None of the values below was calculated or measured; each is a machine-learned estimate of what the named method would yield. Some random noise has been added.

We consider one S atom in place of a host O atom in the first coordination shell of an extra H atom between lattice sites in TiO2 (P42/mnm), for which the ML-estimated HSE06 complex binding energy (sum of the two neutral formation energies minus that of the neutral pair) is 0.3 eV.
Checked the ML-estimated HSE06 capture energy (drop in energy on adding one neutral interstitial to the neutral cluster) for an extra O atom between lattice sites bound to a vacancy decorated with two Be on adjacent substitutional sites in germanium and got 2.7 eV.
In this work, the attachment energy (one extra neutral interstitial joining a neutral cluster, positive if bound) for the complex formed when the W interstitial joins the vacancy-centred Te4V cluster in silicon at the ML-estimated HSE06 level is 0.1 eV.
Q: What is the ML-estimated HSE06 neutral-pair binding energy (positive when the pair is more stable than its separate neutral parts) for InP containing the Na_i defect and one N atom in place of a host P atom as nearest neighbours? A: 0.8 eV.
Entry for F at a site normally held by O paired with a single H interstitial at nearest-neighbour distance in cuprite Cu2O: ML-estimated HSE06 pair stabilization energy (energy saved by combining two neutral defects into a neutral complex) = about 2.5 eV.
For the 1NN complex of an interstitial C atom with a single Re atom replacing Ti in rutile TiO2, ML-estimated HSE06 gives the neutral complex binding energy as about -0.2 eV.
Note that the ML-estimated HSE06 binding energy (drop in energy from two distant neutral defects to one neutral pair) for substitutional Cr on the Ca site and the Sb_F substitutional defect side by side in CaF2 is about 6.3 eV.
This section concerns a layer of Cu(111) on a substrate of rhombohedral MoB2-type MoB2(10-14) with 1/3 ML of Cl sandwiched between them (remark: not checked against measurements), whose work of separation in ML-estimated r2SCAN is about 0.34 J/m².
For a complex of Ag at an interstitial site and the Te-on-O substitution at nearest-neighbour separation in wurtzite BeO, the pairing energy (isolated neutral defects minus neutral pair, positive if bound) expected from ML-estimated HSE06 is about 0.9 eV.
Using ML-estimated r2SCAN, we find that the work of adhesion (energy per area to part the interface into relaxed surfaces, leaving the impurity where the energy is lower) for Mo(110)/Si-ended CoSi(111) (FeSi structure) with H at 3/4 monolayer coverage between film and substrate (remark: not checked against measurements) is 2.3 J/m2.
